Approximate values from a learned model for real and hypothetical materials.

Within ML-r2SCAN+rVV10, Cs₃Lu₃Ag₃P₇Se₂₅ in P-1, triclinic is found to have an elastic constant (C13) of 15 GPa.

ordered Ba₀.₅Sr₀.₅AgP in P-3m1, trigonal (calculated at 300 K) was studied in ML-r2SCAN, where its lattice thermal conductivity in 100 nm grains equals 2.8 W/(m K).